Th(SO4)(SeO3) (#14) by ML-r2SCAN shifted to the HSE06 gap → α at 589 nm (direct transitions only) 0.0 per μm
MgSnTiO5 (C2/c) by ML-r2SCAN shifted to the HSE06 gap → α at 589 nm (direct transitions only) 0.0 per μm
Gd(OH)2Cl (#11) by ML-r2SCAN+rVV10 shifted to the HSE06 gap → α at 589 nm (direct transitions only) 0.0 per μm
BaCuNi2F8 (Cmmm) by ML-r2SCAN+U shifted to the HSE06 gap → α at 589 nm (direct transitions only) 0.0 per μm
BiUO4 (#14) by ML-r2SCAN+U shifted to the HSE06 gap → α at 589 nm (direct transitions only) 0.0 per μm
Cu2CoGeS4 (Pc) by ML-r2SCAN shifted to the HSE06 gap → α at 589 nm (direct transitions only) 6.3 per μm
KAl(SeO4)2 (#2) by ML-r2SCAN+U shifted to the HSE06 gap → α at 589 nm (direct transitions only) 0.0 per μm
TeSeO4 (#15) by ML-r2SCAN+rVV10 shifted to the HSE06 gap → α at 589 nm (direct transitions only) 0.0 per μm
Ba2(OH)2ICl (#156) by ML-r2SCAN shifted to the HSE06 gap → α at 589 nm (direct transitions only) 0.0 per μm
NaB21H18 (C2) by ML-r2SCAN shifted to the HSE06 gap → α at 589 nm (direct transitions only) 0.0 per μm
RbSnP (#186) by ML-r2SCAN+rVV10 shifted to the HSE06 gap → α at 589 nm (direct transitions only) 4.5 per μm
ordered Ba0.4Sr0.6P2PdO8 (#12) by ML-r2SCAN+U shifted to the HSE06 gap → α at 589 nm (direct transitions only) 0.0 per μm
AcAlGeO5 (Pbam) by ML-r2SCAN shifted to the HSE06 gap → α at 589 nm (direct transitions only) 0.0 per μm
SrPbAl2O6 (#38) by ML-r2SCAN shifted to the HSE06 gap → α at 589 nm (direct transitions only) 0.0 per μm
Sr14La8Lu2V7N31 (R-3c) by ML-r2SCAN shifted to the HSE06 gap → α at 589 nm (direct transitions only) 0.0 per μm
FrNaCdSe2 (#119) by ML-r2SCAN+rVV10 shifted to the HSE06 gap → α at 589 nm (direct transitions only) 0.5 per μm
C4H4Mo2Nb2O6 (#61) by ML-r2SCAN+rVV10 shifted to the HSE06 gap → α at 589 nm (direct transitions only) 2.4 per μm
BiKPdS3 (#19) by ML-r2SCAN shifted to the HSE06 gap → α at 589 nm (direct transitions only) 0.8 per μm
CsAcV2O7 (#123) by ML-r2SCAN+U shifted to the HSE06 gap → α at 589 nm (direct transitions only) 0.0 per μm
Sr2ScSnS8 (#2) by ML-r2SCAN shifted to the HSE06 gap → α at 589 nm (direct transitions only) 2.7 per μm
KIn5S8 (Cm) by ML-r2SCAN shifted to the HSE06 gap + spin-orbit coupling → α at 589 nm (direct transitions only) 0.5 per μm
K2Cu2SnTe4 (#42) by ML-r2SCAN+rVV10 shifted to the HSE06 gap → α at 589 nm (direct transitions only) 20.9 per μm
Ba4GaGe6As9 (#11) by ML-r2SCAN+rVV10 shifted to the HSE06 gap → α at 589 nm (direct transitions only) 11.1 per μm
Rb2UO2(BO3) (#63) by ML-r2SCAN+U shifted to the HSE06 gap → α at 589 nm (direct transitions only) 0.0 per μm
MgIn2I8 (#9) by ML-r2SCAN shifted to the HSE06 gap + spin-orbit coupling → α at 589 nm (direct transitions only) 0.0 per μm
Cs3KV3H6Br7 (#166) by ML-r2SCAN+rVV10 shifted to the HSE06 gap → α at 589 nm (direct transitions only) 0.0 per μm
KNa4Pa2Br13 (P42/mnm) by ML-r2SCAN+rVV10 shifted to the HSE06 gap → α at 589 nm (direct transitions only) 0.0 per μm
Dy3NSe3 (P21/c) by ML-r2SCAN+rVV10 shifted to the HSE06 gap → α at 589 nm (direct transitions only) 0.0 per μm
Ca3Mg3Hg9BiPO15 (Imm2) by ML-r2SCAN shifted to the HSE06 gap → α at 589 nm (direct transitions only) 0.2 per μm
CdI (#58) by ML-r2SCAN+rVV10 shifted to the HSE06 gap → α at 589 nm (direct transitions only) 0.0 per μm
K3AsF6 (#146) by ML-r2SCAN shifted to the HSE06 gap → α at 589 nm (direct transitions only) 0.0 per μm
Se7H3F3O2 (#14) by ML-r2SCAN+rVV10 shifted to the HSE06 gap → α at 589 nm (direct transitions only) 0.0 per μm